compound, space group, functional, valence-band spin-splitting constant [eV Å]
Ac1 La1 Rb2 Se4, "P2/m, monoclinic", ML-r2SCAN + spin-orbit coupling, 0.0000
C16H16BClFeO3, "P-1, triclinic", ML-r2SCAN + spin-orbit coupling, 0.0000
Hf1 Li2 N3 Sc1, "P21/m, monoclinic", ML-r2SCAN + spin-orbit coupling, 0.0000
Li2TaNbO6, P4/mmm, ML-r2SCAN + spin-orbit coupling, 0.0000